Calculated results with some random noise added

Task: estimate the approximate HSE result for a complex of substitutional fluorine on the oxygen site and substitutional strontium on the zirconium site (F(O)–Sr(Zr)) in monoclinic ZrO2 (remark: the host may rearrange around F_O–Sr_Zr(+2); the host may rearrange around Sr_Zr(0)).
Answer: binding energy (positive if they attract) (F_O(+1) + Sr_Zr(0) + h⁺ → F_O–Sr_Zr(+2)) 1.11 eV

Q: What does approximate HSE give for Si on Hf's site next to Zr on Hf's site in HfO2 (Pca21)?
A: The binding energy (positive if they attract) (Si_Hf(+1) + Zr_Hf(0) → Si_Hf–Zr_Hf(+1)) is 0.42 eV.

Task: estimate the approximate HSE result for a complex of substitutional aluminum on the gallium site and substitutional manganese on the gallium site (Al(Ga)–Mn(Ga)) in hexagonal GaN.
Answer: binding energy (positive if they attract) (Al_Ga(0) + Mn_Ga(-1) → Al_Ga–Mn_Ga(-1)) -0.03 eV

Task: estimate the approximate HSE result for a complex of substitutional arsenic and an oxygen interstitial defect (As(Si)–O(i)) in diamond cubic Si.
Answer: binding energy (positive if they attract) (Fermi level at the conduction band's bottom) -0.15 eV